Machine-learning estimates for known or invented materials (not calculations):

When the InxGa1−xAs (x = 0.9375)–In0.1875Al0.625Ga0.1875As0.1875Sb0.8125 heterointerface, (001) orientation, at the in-plane lattice constant of In0.625Ga0.375P is calculated with ML-HSE06 with spin–orbit coupling (remark: this method failed a lab check), the CBM of In0.1875Al0.625Ga0.1875As0.1875Sb0.8125 relative to In0.9375Ga0.0625As is 0.83 eV.
We ran ML-HSE06 with spin–orbit coupling on the AlxGa1−xP (x = 0.9375)–InxAl1−xP (x = 0.75) heterointerface, (001) orientation, at the in-plane lattice constant of GaAs (remark: this method failed a lab check) and found that its CBM of In0.75Al0.25P relative to Al0.9375Ga0.0625P is 0.45 eV.
When the Cd0.8125Mg0.1875S0.125Te0.875–Hg0.0625Cd0.4375Mg0.5Te heterointerface, (110) orientation, at the in-plane lattice constant of Hg0.4375Mg0.5625Te is calculated with ML-HSE06 with spin–orbit coupling (remark: this method failed a lab check), the CBM of Hg0.0625Cd0.4375Mg0.5Te relative to Cd0.8125Mg0.1875S0.125Te0.875 is 0.45 eV.
When the In0.25Ga0.75As0.1875Sb0.8125–In0.5Al0.375Ga0.125As0.875Sb0.125 heterointerface, (001) orientation, at the in-plane lattice constant of In0.75Al0.25As is calculated with ML-HSE06 with spin–orbit coupling (remark: this method failed a lab check), the CBM of In0.5Al0.375Ga0.125As0.875Sb0.125 relative to In0.25Ga0.75As0.1875Sb0.8125 is -0.19 eV.
When Al0.6875Ga0.3125P/Al0.75Ga0.25P on GaSb(001) is calculated with ML-HSE06 with spin–orbit coupling (remark: this method failed a lab check), the CBM of Al0.75Ga0.25P relative to Al0.6875Ga0.3125P is 0.00 eV.
When the AlxGa1−xN (x = 0.8125)–MgxZn1−xO (x = 0.0625) heterointerface, (0001) orientation, at the in-plane lattice constant of Cd0.125Zn0.875O is calculated with ML-HSE06 with spin–orbit coupling (remark: this method failed a lab check), the CBM of Mg0.0625Zn0.9375O relative to Al0.8125Ga0.1875N is -1.17 eV.
When the ZnxMg1−xS (x = 0.1875)–In0.375Al0.3125Ga0.3125As heterointerface, (001) orientation, at the in-plane lattice constant of GaSb is calculated with ML-HSE06 with spin–orbit coupling (remark: this method failed a lab check), the CBM of In0.375Al0.3125Ga0.3125As relative to Zn0.1875Mg0.8125S is -0.70 eV.
When the InxGa1−xSb (x = 0.75)–InxAl1−xP (x = 0.75) heterointerface, (110) orientation, at the in-plane lattice constant of InP is calculated with ML-HSE06 with spin–orbit coupling (remark: this method failed a lab check), the CBM of In0.75Al0.25P relative to In0.75Ga0.25Sb is 0.22 eV.
When GaAs/Zn0.25Cd0.3125Mg0.4375S0.75Se0.25 on InP(001) is calculated with ML-HSE06 with spin–orbit coupling (remark: this method failed a lab check), the CBM of Zn0.25Cd0.3125Mg0.4375S0.75Se0.25 relative to GaAs is 0.35 eV.
When InAs/GaAs0.0625P0.875Sb0.0625 on In0.75Al0.25As(110) is calculated with ML-HSE06 with spin–orbit coupling (remark: this method failed a lab check), the CBM of GaAs0.0625P0.875Sb0.0625 relative to InAs is 0.23 eV.
When the AlN–In0.125Al0.5Ga0.375N heterointerface, (10−10) orientation, at the in-plane lattice constant of GaN is calculated with ML-HSE06 with spin–orbit coupling (remark: this method failed a lab check), the CBM of In0.125Al0.5Ga0.375N relative to AlN is -1.05 eV.
We ran ML-HSE06 with spin–orbit coupling on the InxAl1−xP (x = 0.125)–InxGa1−xAs (x = 0.25) heterointerface, (001) orientation, at the in-plane lattice constant of GaAs (remark: this method failed a lab check) and found that its CBM of In0.25Ga0.75As relative to In0.125Al0.875P is -0.05 eV.
We ran ML-HSE06 with spin–orbit coupling on the InxGa1−xAs (x = 0.6875)–In0.5Al0.5As0.375P0.625 heterointerface, (001) orientation, at the in-plane lattice constant of InP (remark: this method failed a lab check) and found that its CBM of In0.5Al0.5As0.375P0.625 relative to In0.6875Ga0.3125As is 0.86 eV.
When the In0.5Ga0.5As0.5Sb0.5–In0.125Al0.75Ga0.125As0.5Sb0.5 heterointerface, (001) orientation, at the in-plane lattice constant of In0.875Al0.125As is calculated with ML-HSE06 with spin–orbit coupling (remark: this method failed a lab check), the CBM of In0.125Al0.75Ga0.125As0.5Sb0.5 relative to In0.5Ga0.5As0.5Sb0.5 is 0.75 eV.
When the GaAs–InxGa1−xP (x = 0.6875) heterointerface, (001) orientation, at the in-plane lattice constant of InP is calculated with ML-HSE06 with spin–orbit coupling (remark: this method failed a lab check), the CBM of In0.6875Ga0.3125P relative to GaAs is 0.16 eV.
When In0.6875Ga0.3125P/In0.3125Al0.6875As0.25Sb0.75 on InP(001) is calculated with ML-HSE06 with spin–orbit coupling (remark: this method failed a lab check), the CBM of In0.3125Al0.6875As0.25Sb0.75 relative to In0.6875Ga0.3125P is 0.57 eV.
We ran ML-HSE06 with spin–orbit coupling on the In0.375Al0.1875Ga0.4375As0.5625Sb0.4375–In0.5Al0.5As0.125P0.875 heterointerface, (001) orientation, at the in-plane lattice constant of GaSb (remark: this method failed a lab check) and found that its CBM of In0.5Al0.5As0.125P0.875 relative to In0.375Al0.1875Ga0.4375As0.5625Sb0.4375 is 0.26 eV.
When the Si1−xGex (x = 0.28125)–Si0.625Ga0.25Sn0.125 heterointerface, (001) orientation, at the in-plane lattice constant of Si is calculated with ML-HSE06 with spin–orbit coupling (remark: this method failed a lab check), the CBM of Si0.625Ga0.25Sn0.125 relative to Si0.71875Ge0.28125 is 0.01 eV.
When the InxGa1−xAs (x = 0.75)–GaAs heterointerface, (001) orientation, at the in-plane lattice constant of InSb is calculated with ML-HSE06 with spin–orbit coupling (remark: this method failed a lab check), the CBM of GaAs relative to In0.75Ga0.25As is 0.03 eV.
We ran ML-HSE06 with spin–orbit coupling on the In0.0625Ga0.9375As0.25Sb0.75–GaAs heterointerface, (001) orientation, at the in-plane lattice constant of GaAs0.375P0.625 (remark: this method failed a lab check) and found that its CBM of GaAs relative to In0.0625Ga0.9375As0.25Sb0.75 is 0.16 eV.
We ran ML-HSE06 with spin–orbit coupling on the ZnS1−xTex (x = 0.8125)–InxAl1−xAs (x = 0.3125) heterointerface, (001) orientation, at the in-plane lattice constant of InP (remark: this method failed a lab check) and found that its CBM of In0.3125Al0.6875As relative to ZnS0.1875Te0.8125 is -0.28 eV.
We ran ML-HSE06 with spin–orbit coupling on the InAs1−xPx (x = 0.625)–InxGa1−xSb (x = 0.25) heterointerface, (001) orientation, at the in-plane lattice constant of GaSb (remark: this method failed a lab check) and found that its CBM of In0.25Ga0.75Sb relative to InAs0.375P0.625 is 0.50 eV.
When In0.0625Ga0.9375As/CdS0.625Te0.375 on InAs(001) is calculated with ML-HSE06 with spin–orbit coupling (remark: this method failed a lab check), the CBM of CdS0.625Te0.375 relative to In0.0625Ga0.9375As is 0.28 eV.
When the Si1−xGex (x = 0.9375)–In0.3125Ga0.6875As0.5P0.5 heterointerface, (001) orientation, at the in-plane lattice constant of InP is calculated with ML-HSE06 with spin–orbit coupling (remark: this method failed a lab check), the CBM of In0.3125Ga0.6875As0.5P0.5 relative to Si0.0625Ge0.9375 is 0.16 eV.